Predictions of a model fitted to DFT for real and hypothetical materials (not calculations).

Within ML-r²SCAN, a neutral V_{Hg} center in HgTaTi (P4/nmm) (mercury chemical potential at its upper limit) is found to have a formation energy of 1.39 eV.
Within ML-r²SCAN, a neutral V_{Cd} center in Cd3NpS3 (R-3) (cadmium chemical potential at its upper limit) is found to have a formation energy of 0.41 eV.
Within ML-r²SCAN, a neutral B vacancy in Nb2CrB2 (Fm-3m) (B-rich) is found to have a formation energy of 2.93 eV.
A neutral V_{S} center in MoSSb2 (P-1) (sulfur chemical potential at its upper limit) was studied in ML-r2SCAN+rVV10, where its formation energy equals 3.28 eV.
A neutral V_{N} center in GdN2Ta (P6_3/mmc) (nitrogen chemical potential at its upper limit) was studied in ML-r²SCAN, where its formation energy equals 4.34 eV.
A neutral V_{N} center in ordered Y4Te1.5Se1.5N2 (I-42m) (nitrogen chemical potential at its upper limit) was studied in ML-r²SCAN, where its formation energy equals 3.69 eV.
A neutral C vacancy in Lu2GaC (P63/mmc) (C-rich) was studied in ML-r²SCAN, where its formation energy equals 1.31 eV.
Within ML-r²SCAN, a neutral V_{Cd} center in Cd4KNb2 (I4/mmm) (cadmium chemical potential at its upper limit) is found to have a formation energy of 1.28 eV.
A neutral V_{B} center in B3Ga7 (R-3) (boron chemical potential at its upper limit) was studied in ML-r²SCAN, where its formation energy equals 0.61 eV.
A neutral V_{Ba} center in Ba3RhSb2Sr3 (P-62m) (barium chemical potential at its upper limit) was studied in ML-r²SCAN, where its formation energy equals 1.38 eV.
A neutral V_{Cu} center in AuCuTi (I4mm) (copper chemical potential at its upper limit) was studied in ML-r²SCAN, where its formation energy equals 1.00 eV.
Within ML-r²SCAN, a neutral v_{Rh} center in MgRh3Sb3TaV (I2_12_12_1) (rhodium chemical potential at its upper limit) is found to have a formation energy of 2.64 eV.
Within ML-r²SCAN, a neutral V_{O} center in NO4Pr (Aem2) (oxygen chemical potential at its upper limit) is found to have a formation energy of 1.04 eV.
A neutral S vacancy in SmBS3 (Pna21) (S-rich) was studied in ML-r2SCAN+rVV10, where its formation energy equals 3.31 eV.
Within ML-r²SCAN, a neutral Cu vacancy in Zr3Cu4Ti4 (I-42m) (Cu-rich) is found to have a formation energy of 1.52 eV.
Within ML-r²SCAN, a neutral Si vacancy in Hf3Nb2Si3Ge2Mo5 (P1) (Si-rich) is found to have a formation energy of 3.61 eV.
Within ML-r²SCAN, a neutral O vacancy in KNaPrNbO5 (P4/nmm) (O-rich) is found to have a formation energy of 5.92 eV.
Within ML-r²SCAN, a neutral V_{Sc} center in Cu4Sc5Ti (P4/mmm) (scandium chemical potential at its upper limit) is found to have a formation energy of 1.97 eV.
A neutral Se vacancy in RbTeSe3 (P21/c) (Se-rich) was studied in ML-r²SCAN, where its formation energy equals 0.44 eV.
Within ML-r²SCAN, a neutral V_{Th} center in B2CNi2Th (I4/mmm) (thorium chemical potential at its upper limit) is found to have a formation energy of 4.52 eV.
A neutral Mg vacancy in Mg15Po2Se12S7 (C2/m) (Mg-rich) was studied in ML-r2SCAN+rVV10, where its formation energy equals 4.45 eV.
A neutral V_{P} center in ordered In0.75Ga0.25P (P-43m) (phosphorus chemical potential at its upper limit) was studied in ML-r2SCAN+rVV10, where its formation energy equals 3.07 eV.
A neutral V_{Ho} center in Au3Ho3Sb4 (I-43d) (holmium chemical potential at its upper limit) was studied in ML-r²SCAN, where its formation energy equals 4.61 eV.
Within ML-r²SCAN, a neutral V_{O} center in ordered Mg0.5Cd0.5O (R-3m) (oxygen chemical potential at its upper limit) is found to have a formation energy of 4.26 eV.